Surrogate-model predictions

| formula | method | remark | work of separation [J m⁻²] |
|---|---|---|---|
| film of NaInS2(10-14) on Ca3WO6(010) | ML-predicted r2SCAN+rVV10 | - | 0.94 |
| Imm2 Cu2SnTe3(010) on Fm-3m ThP(100) | ML-predicted r2SCAN+rVV10 | - | 0.86 |
| film of LaZn5(0001) on CoSn(0001) | ML-predicted r2SCAN+rVV10 | - | 3.29 |
| film of TlBiS2(0001) on MoO3(100) | ML-predicted r2SCAN+rVV10 | - | 0.38 |
| film of SmRh(100) on Bi2SiO5(100) | ML-predicted r2SCAN+rVV10 | this method failed a lab check: work of separation | 3.14 |
| film of YP(100) on ZrGe2(010) | ML-predicted r2SCAN+rVV10 | - | 1.56 |
| film of B13C2(01-12) on LaMg(110) | ML-predicted r2SCAN+rVV10 | - | 3.55 |
| film of Pt2Si(101) on CaSO4(001) | ML-predicted r2SCAN+rVV10 | this method failed a lab check: work of separation | 0.36 |